Machine-learning estimates for real and hypothetical materials (not calculations):

ML-r²SCAN+rVV10 predicts that TiY₃RuP₄ [P1̄, #2] has a lead of parallel spins over the best other order of -3 meV per magnetic atom.